In$_{0.75}$Al$_{0.25}$As–In$_{0.4375}$Al$_{0.125}$Ga$_{0.4375}$As heterointerface grown on GaAs(001) by ML-HSE06 + spin-orbit coupling (remark: this method failed a lab check) -> valence band offset E$_v$(In$_{0.75}$Al$_{0.25}$As) − E$_v$(In$_{0.4375}$Al$_{0.125}$Ga$_{0.4375}$As) 0.0 eV
In$_{0.3125}$Ga$_{0.6875}$As$_{0.1875}$Sb$_{0.8125}$–Al$_{0.5625}$Ga$_{0.4375}$Sb heterointerface grown on GaAs(001) by ML-HSE06 + spin-orbit coupling (remark: this method failed a lab check) -> valence band offset E$_v$(In$_{0.3125}$Ga$_{0.6875}$As$_{0.1875}$Sb$_{0.8125}$) − E$_v$(Al$_{0.5625}$Ga$_{0.4375}$Sb) 0.2 eV
In$_{0.3125}$Ga$_{0.6875}$As–In$_{0.625}$Ga$_{0.375}$As heterointerface grown on In$_{0.375}$Al$_{0.625}$As(001) by ML-HSE06 + spin-orbit coupling (remark: this method failed a lab check) -> valence band offset E$_v$(In$_{0.3125}$Ga$_{0.6875}$As) − E$_v$(In$_{0.625}$Ga$_{0.375}$As) -0.1 eV
AlSb–In$_{0.625}$Al$_{0.375}$As$_{0.75}$Sb$_{0.25}$ heterointerface grown on GaSb(001) by ML-HSE06 + spin-orbit coupling (remark: this method failed a lab check) -> valence band offset E$_v$(AlSb) − E$_v$(In$_{0.625}$Al$_{0.375}$As$_{0.75}$Sb$_{0.25}$) 0.1 eV